Source of all values: a machine-learned model estimating the named method's output, not calculations or measurements. Some random noise has been added.

Based on estimated HSE06, the neutral-state binding energy for a complex of the C_i defect and substitutional Sb on the Hf site at nearest-neighbour separation in Hf0.5Zr0.5O2 in hafnia's polar orthorhombic form, with Hf and Zr in alternate (001) planes is estimated at 3.1 eV.
[estimated HSE06] The binding energy (separated minus paired, all defects neutral) for a single Mo interstitial with Al on the Ti sublattice as its nearest neighbour in SrTiO3 (I4/mcm) is about 3.38 eV.
With the estimated HSE06 functional, the complex binding energy (sum of the two neutral formation energies minus that of the neutral pair) for the nearest-neighbour pair of a single S atom replacing O and S at a site normally held by O in θ-Al2O3 works out to -1.35 eV.
With estimated HSE06, the pair dissociation energy (energy needed to split the neutral pair into isolated neutral defects) for Mg at a site normally held by W and the W_i defect side by side in WSe2 (P63/mmc) is 4.1 eV.
Estimated binding energy (drop in energy from two distant neutral defects to one neutral pair) for a pair of adjacent defects in rutile SnO2 comprising one Cu atom in an interstitial position and the Nb-on-Sn substitution (estimated HSE06): 0.2 eV.
For As substituting for O immediately neighbouring S substituting for O in hafnon, HfSiO4 (remark: all defects neutral), estimated HSE06 gives the defect-defect binding energy as 0.3 eV.
Estimated HSE06 neutral complex binding energy for a single C atom replacing B and Pt at an interstitial site in adjacent positions in the zinc-blende BAs lattice: 1.07 eV.
The value we adopt for the estimated HSE06 neutral-pair binding energy of a vacant La site in the first coordination shell of the Hf_Al substitutional defect in LaAlO3 is about 3.8 eV.
